Estimates for ideal, clean interfaces

Cmcm TiSi2(001) on Fm-3m Al(100); ML-r2SCAN+rVV10; ideal work of separation: 2.4 J/m^2
TaB$_2$(0001) [P6/mmm]/Fe$_3$Si(111) [Fm-3m] interface; ML-r2SCAN+rVV10; ideal work of separation: 4.5 J/m^2
La(0001) [P6$_3$/mmc]/PbTiO$_3$(100) [Pm-3m] interface; ML-r2SCAN+rVV10 (remark: this method failed a lab check: work of separation); ideal work of separation: 2.8 J/m^2
Fm-3m Pt(100) on Fm-3m Ca(110); ML-r2SCAN+rVV10; ideal work of separation: 4 J/m^2